AlTaO4 in C2/m, monoclinic, Fe substituting for Al (FeAl) | ML-DFT-HSE06 (remark: further charges may be stable) | transition level above valence band (0/-1) 3.79 eV
Sr5Ge3/Ge (110) | ML-r2SCAN with HSE06 band edges (remark: this method failed a lab check) | electron barrier 0.65 eV